ML estimates for possibly hypothetical materials:

Ni2FeTaS6 (Pmm2) was studied in ML-r²SCAN+U, where its zero point energy equals 45.8 meV/atom. La6SnBi5 (C2/m, monoclinic) was studied in ML-r²SCAN+rVV10, where its resistivity times mean free path along worst axis equals 36.5 ×10⁻¹⁶ Ω m².